Surrogate-model predictions

With ML-predicted r2SCAN+rVV10, we obtain for I4/mmm ZrH2(112) on R-3c AlF3(01-12) (remark: this method failed a lab check: work of separation) an ideal work of separation of 1 J/m².